Learned estimates of DFT results for materials that may not exist (not calculations)

Formula	Space group	Functional	Remark	Result
Cs4(O2)6Pu	#204	ML-DFT-r2SCAN	-	m_h* 15.7 m₀
Ni (111) contact to 1L-ZrSe2	-	ML-r2SCAN+rVV10 with HSE06 band edges	this method failed a lab check	E_c − E_F at the interface 0.30 eV
CoSn2/ZnSe (110) Schottky junction	-	ML-DFT-r2SCAN	-	interfacial energy γ 0.66 J m⁻²
a-Si27.5Sr10.7O54.4N7.4	-	ML-DFT-HSE06	a learned potential made the glass	estimated electronic gap counting tail states 4.62 eV